Neural-network predictions for real and hypothetical materials:

With ML-HSE06, we obtain for trigonal LiMgTi2TaC2O3 (P3m1, No. 156) an estimated electronic band gap of 0.00 eV.
With ML-r2SCAN+rVV10, we obtain for Sr28LiCa7Bi3S40 (P-1) a G-modulus of 33.8 GPa.